Values estimated by a neural network for materials that may not exist

At the ML-r2SCAN level, BaGe(PS4)2 in C2/m shows a hole effective mass of 1.21 m_e.
At the ML-r²SCAN+rVV10 level, Tl<sub>2</sub>ZnSiS<sub>4</sub> in I4/m shows a hole effective mass of 0.78 m_e.
According to ML-r²SCAN+rVV10, Ba6GeTe4As2Se in Cm has a hole effective mass of 0.97 m_e.
According to ML-r2SCAN, Na<sub>2</sub>Er<sub>2</sub>PaS<sub>6</sub> in C2/m has a hole effective mass of 36 m_e.
According to ML-r²SCAN+U, Cr<sub>4</sub>NiSbO<sub>9</sub> in P1 has a hole effective mass of 9.3 m_e.
According to ML-r2SCAN, SrYCuS<sub>3</sub> in Cmcm has a hole effective mass of 1.21 m_e.
At the ML-r2SCAN level, LiMnO<sub>2</sub>(PuO<sub>3</sub>)<sub>2</sub> in P2<sub>1</sub>2<sub>1</sub>2<sub>1</sub> shows a hole effective mass of 5.8 m_e.
At the ML-r²SCAN+rVV10 level, Ag2ThBr6 in P-31m shows a hole effective mass of 1.91 m_e.
According to ML-r2SCAN, Ca<sub>3</sub>Ni<sub>2</sub>O<sub>5</sub> in C2/m has a hole effective mass of 4.0 m_e.
At the ML-r2SCAN level, Rb<sub>2</sub>Cd(CO<sub>3</sub>)<sub>2</sub> in R-3m shows a hole effective mass of 2.56 m_e.
At the ML-r²SCAN+U level, BiMn2VO6 in R3 shows a hole effective mass of 2.40 m_e.
According to ML-r²SCAN+rVV10, K<sub>3</sub>Sc<sub>3</sub>SeS<sub>8</sub> in R-3m has a hole effective mass of 1.12 m_e.